Surrogate-model predictions

| formula | theory | remark | work of separation per unit area [J/m^2] |
|---|---|---|---|
| I41md NbP(103) on I41/amd ScVO4(101) | surrogate r²SCAN+rVV10 | this method failed a lab check: work of separation | 0.69 |
| L12 ScRh3 (111)/cubic BaO (100) stack | surrogate r²SCAN+rVV10 | this method failed a lab check: work of separation | 1.21 |